Estimated by a model fitted to DFT

- diamond cubic elemental silicon, Se on a lattice site paired with vanadium in an interstitial position: estimated HSE binding energy (positive if they attract) (between neutral defects) 1.23 eV